Estimated by a model fitted to DFT

| Compound | Theory | Remark | Result |
|---|---|---|---|
| Ru(0001) on LaGaO3(100) (orthorhombic perovskite structure) | estimated r2SCAN+rVV10 | this method failed a lab check: a work of adhesion's change between two substrates | interface separation energy 1.7 J/m² |
| Pm-3m PrCd(111) on Fm-3m RbCl(110) | estimated r2SCAN+rVV10 | this method failed a lab check: work of separation | work of separation per unit area 0.48 J/m² |
| monoclinic TaSb2(001)/cubic TiRu(110) stack | estimated r2SCAN+rVV10 | - | work of separation per unit area 3.95 J/m² |
| tetragonal NaMgAs(001)/cubic SnF3(100) stack | estimated r2SCAN+rVV10 | - | work of separation per unit area 0.92 J/m² |